Machine-learning estimates, not calculations

Q: What does surrogate DFT-HSE06 give for a defect pair of tantalum on the aluminum site and manganese on the aluminum site in aluminum nitride (remark: shallow levels aren't counted)?
A: The acceptor level (0/-1) above Ev is 4.9 eV.